# ML estimates for real and hypothetical materials (not calculations)

HfLaO2(NO3) (Cm); ML-r2SCAN+rVV10 shifted to the HSE06 gap; reciprocal dispersive power 32.3
HgTe₂Se₂ (#29); ML-r2SCAN+rVV10; crystallographic density Dx 6.76 g/cm³
Ga₄SnP₂Se (#121); ML-r2SCAN+rVV10 and r2SCAN; largest thickness-shear coupling k² 1.2 %
KAsSb4 (Pnma); ML-r2SCAN+rVV10; cell volume per atom 33.4 Å3/atom
Ho₄Mg₃Ni₂ (#10); ML-DFT (r2SCAN); DOS at the Fermi level 0.70 per eV per atom
ScCu₉Al₂ (#123); ML-DFT (r2SCAN); Debye temp. 367 K
P21/m Zn3Mo2O9(10-2) on P4/nmm NdOBr(001); ML-r2SCAN+rVV10; shortest film–substrate distance 2.62 Å
CsNbO(OH)₄ (#31); ML-DFT (r2SCAN); zero-point energy 150 meV/atom
BaNiCoAs₂ (#119); ML-DFT (r2SCAN); reflectivity (633 nm) 42.2 %
TiSc₂FeTe₆ (#36); ML-hybrid DFT (HSE06); magnetisation μ0M 0.000 T
SrHg₂ (#191); ML-DFT (r2SCAN); ε′(633 nm) -9.4
Ba₂OBrF (#12); ML-r2SCAN+rVV10 shifted to the HSE06 gap; predicted absorption onset energy minus bandgap 0.326 eV